- Cu alloyed with P (T = 600 K): ML-DFT (r2SCAN) segregation free energy at grain boundaries (ΔF_seg) -0.86 eV
- Cu alloyed with Te (T = 850 K): ML-DFT (r2SCAN) segregation free energy at grain boundaries (ΔF_seg) -0.92 eV
- Re in Al at 750 K: ML-DFT (r2SCAN) segregation free energy at grain boundaries (ΔF_seg) -0.29 eV
- Ti alloyed with Ru (T = 600 K): ML-DFT (r2SCAN) segregation free energy at grain boundaries (ΔF_seg) -0.54 eV
- Ca in Ta at 550 K: ML-DFT (r2SCAN) segregation free energy at grain boundaries (ΔF_seg) -1.18 eV
- Y solute in hcp Co at 800 K: ML-DFT (r2SCAN) segregation free energy at grain boundaries (ΔF_seg) -1.35 eV
- Ru alloyed with Sc (T = 800 K): ML-DFT (r2SCAN) segregation free energy at grain boundaries (ΔF_seg) -0.54 eV
- Ni alloyed with Nb (T = 450 K): ML-DFT (r2SCAN) segregation free energy at grain boundaries (ΔF_seg) -0.62 eV
- Al alloyed with Hf (T = 900 K): ML-DFT (r2SCAN) segregation free energy at grain boundaries (ΔF_seg) -0.32 eV
- Cu alloyed with As (T = 400 K): ML-DFT (r2SCAN) segregation free energy at grain boundaries (ΔF_seg) -0.64 eV
- Pt alloyed with Re (T = 550 K): ML-DFT (r2SCAN) segregation free energy at grain boundaries (ΔF_seg) -0.01 eV
- Al alloyed with H (T = 450 K): ML-DFT (r2SCAN) segregation free energy at grain boundaries (ΔF_seg) -0.21 eV